ML estimates for known or invented materials (not calculations)

ML-r²SCAN+rVV10 with HSE06 band edges run on RaSrSe2 (radium strontium selenide) (space group R-3m, no. 166), selenium vacancy (V_Se) (remark: further charges may be stable) finished: trap level Et − Ev (+/0) = 2.71 eV